Estimated by a model fitted to DFT

With ML-predicted DFT-HSE06, we obtain for Ni on Hf's site next to Ti on Hf's site in monoclinic HfO2 (P21/c) a binding energy (positive if they attract) (Ni_Hf(-2) + Ti_Hf(0) → Ni_Hf–Ti_Hf(-2)) of 0.24 eV.
Calculations on Pd on C's site next to interstitial H in C (Fd-3m) with estimated DFT-HSE06 yield a binding energy (positive if they attract) (between neutral defects) of 2.22 eV.
Calculations on the vacancy-copper pair (V_N–Cu_Ga) in gallium nitride (GaN) with estimated DFT-HSE06 (remark: shallow levels aren't counted) yield a transition level above valence band (+2/+1) of 0.23 eV.
With ML-predicted DFT-HSE06, we obtain for the beryllium-gallium pair (Be_i–Ga_Si) in α-quartz silica a binding energy (positive if they attract) (between neutral defects) of 4.52 eV.